Estimated by a model fitted to DFT

According to ML-HSE06, Si on Ga's site next to interstitial Ni in zinc-blende GaAs (space group F-43m) has a binding energy E_b (> 0 is attractive) for Fermi level at the conduction band minimum of 0.1 eV.

According to ML-estimated HSE06, the Na–Be complex (Naᵢ–Beᵢ) in α-aluminum(III) oxide (remark: shallow levels aren't counted) has a (3+/+) defect level below the bottom of the conduction band of 2.77 eV.

At the ML-predicted HSE06 level, the N–S complex (Nᵢ–S_Si) in 4H-carborundum shows a binding energy E_b (> 0 is attractive) for S_Si (q = 0) + Nᵢ (q = -1) ⇌ (S_Si–Nᵢ) (q = -1) of 1.49 eV.

At the ML-HSE06 level, the K–Ba complex (KZr–BaZr) in monoclinic zirconium(IV) oxide shows a binding energy E_b (> 0 is attractive) for Ba_Zr (q = 0) + K_Zr (q = -1) ⇌ (Ba_Zr–K_Zr) (q = -1) of 1.86 eV.